Machine-learning estimates, not calculations

With estimated r2SCAN+rVV10, we obtain for Fm-3m LaS(100) on Fm-3m Al(111) a work of separation (WoS) of 1.22 J/m².
Calculations on tetragonal SrHCl(001) on a tetragonal ZnSnAs₂(100) substrate with estimated r2SCAN+rVV10 yield a work of separation (WoS) of 0.47 J/m².
With estimated r2SCAN+rVV10, we obtain for orthorhombic PdP₂O₆(010) on a rhombohedral LiRhO₂(10-14) substrate a work of separation (WoS) of 0.99 J/m².
Calculations on Mg(0001) on ZrO2(100) (polar orthorhombic hafnia structure) with estimated r2SCAN+rVV10 (remark: this method failed a lab check: a work of adhesion's change between two substrates) yield an interfacial cleavage energy of 1 J/m².
With estimated r2SCAN+rVV10, we obtain for hexagonal K₃Sb(10-10) on a cubic Na₂S(111) substrate a work of separation (WoS) of 0.23 J/m².
Calculations on trigonal HfTe₂(0001) on an orthorhombic BaB₂Se₆(001) substrate with estimated r2SCAN+rVV10 (remark: this method failed a lab check: work of separation) yield a work of separation (WoS) of 0.26 J/m².
Calculations on P63/mmc Er(0001) on R-3m B6As(0001) with estimated r2SCAN+rVV10 (remark: this method failed a lab check: work of separation) yield a work of separation (WoS) of 3.83 J/m².
Calculations on I4/mmm TaNi2(110) on Immm LiC(101) with estimated r2SCAN+rVV10 (remark: this method failed a lab check: work of separation) yield a work of separation (WoS) of 1.84 J/m².
Calculations on antiperovskite Ti₃InN(100) on a cubic PbSe(100) substrate with estimated r2SCAN+rVV10 (remark: this method failed a lab check: work of separation) yield a work of separation (WoS) of 1.74 J/m².
Calculations on tetragonal NbP(101) on a tetragonal MgF₂(100) substrate with estimated r2SCAN+rVV10 (remark: this method failed a lab check: work of separation) yield a work of separation (WoS) of 0.39 J/m².
Calculations on tetragonal Ca₂ZnN₂(001) on a tetragonal AgLaOS(001) substrate with estimated r2SCAN+rVV10 yield a work of separation (WoS) of 1.36 J/m².
With estimated r2SCAN+rVV10, we obtain for P3121 AlPO4(0001) on P3121 GaPO4(0001) a work of separation (WoS) of 3.77 J/m².